Estimates, from a fitted model

# ML-estimated highest phonon frequency [wavenumbers]; ML-estimated thermal conductivity [W m⁻¹ K⁻¹]
cesium samarium tin selenide CsSmSnSe4 248 0.69
K2Ca(SiO3)2 1022 1.97
Co2TeO6 789 14.9
CsY(LiH2)4 1303 2.10
ScClO 604 8.3
K0.99Eu0.01FeMn0.02Zn0.01O1.98 740 4.10
CsSeON 1321 0.76
CaHC3N5 3066 4.82
hafnium zirconium chloride Hf0.95Zr0.05Cl2.87 373 3.32
barium hafnium nitride Ba7HfN6 577 1.16
NaAl(WO4)2 989 2.33
aluminum nitride AlN2 1015 63
P2Te2S9 573 1.55
Ni2InAsO6 789 6.1
potassium iron fluoride K3Fe2F9 (P6_3/mmc, #194) 571 2.67
potassium tantalum niobium oxide KTa0.99Nb0.01O3 562 11.6
P-6m2 LiSrCS3F 1200 1.41
cesium mercury fluoride Cs3Hg2F7 404 0.98
Ba1.6758Sr0.0882H2.529I 879 1.51
La5Pb3Au 134 0.79
PCu2Cl2 396 0.96
Ba2CrNiO6 776 2.11
TiFeBi0.89Sm0.11PbO6 709 1.64
Lu2BeZnP2Se10 527 1.13
P4/nmm DyTiH 792 11.1
Hf0.38Zr0.62SiO4 1026 9.9
Ge0.6Co0.4 315 11.1
BaTe2O5 772 1.38
Mg2GeS4 440 2.12
La2MnNi0.11Zn0.89O6Pb0.1 669 2.36
CuAs3O2 604 2.78
K2LiGa0.99Cr0.01F6 558 3.08